Output of a DFT surrogate for materials that may not exist (not first-principles results):

We ran ML-r²SCAN on a CrMn/amorphous ZrO2 stack (remark: a learned potential made the glass; this method failed a lab check) and found that its effective work function is 4.15 eV.
When an IrTl/amorphous Al2O3 stack, with 7 interfacial O atoms per nm² is calculated with ML-r²SCAN (remark: a learned potential made the glass; this method failed a lab check), the effective work function is 5.15 eV.
We ran ML-r²SCAN on a Tl3Ir/amorphous SiO2 stack (remark: a learned potential made the glass; this method failed a lab check) and found that its effective work function is 3.69 eV.
We ran ML-r²SCAN on a Ru3Ir/amorphous Al2O3 stack, with 7 interfacial O atoms per nm² (remark: a learned potential made the glass; this method failed a lab check) and found that its effective work function is 6.11 eV.
When a Zr3Ag/amorphous ZrO2 stack is calculated with ML-r²SCAN (remark: a learned potential made the glass; this method failed a lab check), the effective work function is 3.71 eV.
We ran ML-r²SCAN on an Al3Re/amorphous ZrO2 stack, with 4.5 interfacial O atoms per nm² (remark: a learned potential made the glass; this method failed a lab check) and found that its effective work function is 3.66 eV.
When a Cd3Ta/amorphous HfSiO4 stack is calculated with ML-r²SCAN (remark: a learned potential made the glass; this method failed a lab check), the effective work function is 3.98 eV.
When a Mo3Zn/amorphous SiO2 stack is calculated with ML-r²SCAN (remark: a learned potential made the glass; this method failed a lab check), the effective work function is 4.03 eV.